# Properties predicted by machine learning for materials that may not exist (not calculations)

| Formula | Theory | Remark | Valence band offset Ev(K0.5Ag0.5TaO3) − Ev(KNbO3) [eV] |
|---|---|---|---|
| K0.5Ag0.5TaO3/KNbO3 on CaZrO3(001) | an ML model of a dielectric-dependent hybrid + spin-orbit coupling | this method failed a lab check | 0.1 |